Rough figures, taken from calculations and perturbed at random.

We consider Sr migration by the vacancy mechanism in HfO2 (Pca21, polar orthorhombic, on Hf's site, paired with a vacancy of Hf, charge -6), for which the approximate HSE06 hybrid DFT top of the highest hop in which the guest moves is about 3.11 eV.
Question: For I-42m Cu2ZnSiTe4(001) on Cmcm SnSe(010), what is the conduction offset (film less substrate) in approximate r2SCAN+rVV10 with HSE06 band edges? Answer: 0.73 eV.
The entry for substitutional indium adjacent to oxygen at an interstitial site in silicon records the approximate r2SCAN meta-GGA binding energy (positive if they attract) (In_Si(-1) + O_i(0) → In_Si–O_i(-1)) as -0.5 eV.
For a carbon atom occupying a nitrogen lattice site adjacent to a cadmium atom occupying a gallium lattice site in gallium nitride, the metastable transition level below conduction band (0/-1) at the approximate HSE06 hybrid DFT level of theory is 2.86 eV.
As for a phosphorus atom occupying a silicon lattice site in β-silicon nitride (P63/m), the transition level above valence band (+1/-1) with approximate PBE0 comes out at about 4.6 eV.
Estimated electron barrier from the first layer into the second for the interface of gallium arsenide with Si0.03125Ge0.96875, (110) orientation, at the in-plane lattice constant of Ge (remark: this method failed a lab check: barrier for electrons) (approximate HSE06 with spin–orbit coupling): -0.05 eV.
Modelling the hafnium disulfide/bismuth telluroiodide vdW heterojunction (remark: this method failed a lab check: barrier for holes) with approximate r2SCAN+rVV10 with HSE06 band edges, one finds that the hole barrier from the lower sheet into the upper is about 0.40 eV.
The table lists the approximate r2SCAN meta-GGA segregation energy per defect for a (100) twist grain boundary (Σ = 5) in copper with a monovacancy on the large-volume site as about -0.54 eV.
For In0.0625Al0.75Ga0.1875N/Al0.3125Ga0.6875N on GaN(0001), we find the approximate HSE06 with spin–orbit coupling electron barrier from the first layer into the second to be -0.57 eV.
Approximate HSE06 hybrid DFT | an arsenic atom occupying a silicon lattice site adjacent to the carbon self-interstitial in 4H-silicon carbide | binding energy (positive if they attract) (As_Si(+1) + C_i(-2) → As_Si–C_i(-1)) | about 1.44 eV
For silicon(100) on a sodium tetrafluoroaluminate (010) substrate, the approximate r2SCAN+rVV10 with HSE06 band edges valence offset (film less substrate) is 5.11 eV.
This section concerns Si-site As at the junction of amorphous Ti0.50Si0.50 with Si (wide sample no. 1, plane 1, site no. 4, local environment: 3 Ti, 3 Si), whose segregation energy from the bulk in approximate r2SCAN (VASP, relaxed) is -0.39 eV.
We consider substitutional C on Ge or Si sites at the Si0.5Ge0.5/Si(001) interface (2D concentration of 1.69×10¹⁴ atoms per cm²) (remark: the alloy is an ordered stand-in), for which the approximate HSE06 hybrid DFT partition energy (inside Si0.5Ge0.5 less inside Si) is 0.18 eV.
[approximate HSE06 hybrid DFT] The binding energy (positive if they attract) (B_Ge(-1) + Li_i(+1) → B_Ge–Li_i(0)) for substitutional boron adjacent to lithium at an interstitial site in germanium is about 0.23 eV.
If you need the binding energy (positive if they attract) (between neutral defects) for Fe on Ga's site next to Sc on Ga's site in wurtzite GaN (P63mc), approximate HSE06 hybrid DFT gives -0.81 eV.
What does approximate r2SCAN meta-GGA give for the segregation energy (from the interior of Si0.75Ge0.25) of substitutional In on Ge or Si sites at the Si0.75Ge0.25/Si(001) interface (2D concentration of 0.84×10¹⁴ atoms per cm²) (remark: the alloy is an ordered stand-in)? about 0.08 eV.
Modelling the rhodium/Ga2AsSb(110) interface (remark: this method failed a lab check: a barrier's change between two contacts on one III–V crystal; this method failed a lab check: a barrier's change between two nitrides or other such compounds on Si or Ge) with approximate r2SCAN with HSE06 band edges, one finds that the electron barrier is about 0.34 eV.
